| crystal | symmetry | theory | TD derived from the average phonon frequency [K] |
|---|---|---|---|
| perite PbBiO2Cl | - | ML-DFT-r2SCAN | 403 |
| K2CaCdAs2 | P-4m2 | ML-DFT-r2SCAN | 236 |
| RbBa(TeO4)F | P-1 | ML-DFT-r2SCAN | 523 |
| C8O9F8N4PtSb | P4/nmm | ML-r2SCAN+rVV10 | 1111 |